Estimated by a model fitted to DFT

According to ML-r²SCAN+rVV10, Rh2P(111) grown on LuRh2(111) has an interface separation energy of 3.4 J/m2.
According to ML-r²SCAN+rVV10, Pd2Ge(10-10) grown on FeNi3(110) has an interface separation energy of 3.9 J/m2.
At the ML-r²SCAN+rVV10 level, Ti5Si3(10-11) grown on Cs2O(0001) (remark: this method failed a lab check: work of separation) shows an interface separation energy of 1 J/m2.
According to ML-r²SCAN+rVV10, PtS(101) grown on ZrGeO4(001) has an interface separation energy of 0.6 J/m2.